Surrogate-model predictions

crystal & theory & remark & work of separation W_sep [J/m²] \\
\hline
P42/mnm TaO2(110) on P4/nmm PaAs2(001) & ML-r2SCAN+rVV10 & - & 1.17 \\
hexagonal Si3N4(10-10) with a Nb3Sn(100) overlayer & ML-r2SCAN+rVV10 & this method failed a lab check: work of separation & 2.79 \\
NaYS2(0001) with a Pt(100) overlayer & ML-r2SCAN+rVV10 & this method failed a lab check: work of separation & 0.62 \\
KNdS2(0001) with a Ni3Sn4(100) overlayer & ML-r2SCAN+rVV10 & this method failed a lab check: work of separation & 0.51 \\
Ir(111) on a TiO2-terminated SrTiO3(001) substrate & ML-r2SCAN+rVV10 & this method failed a lab check: a work of adhesion's change between two substrates & 1.5 \\
V(110) with a Pd4Se(001) overlayer & ML-r2SCAN+rVV10 & - & 4.93 \\
LiO(10-12) with a Na3OCl(100) overlayer & ML-r2SCAN+rVV10 & - & 1.19 \\
ZrSi2(001) with an Ag(110) overlayer & ML-r2SCAN+rVV10 & - & 1.97 \\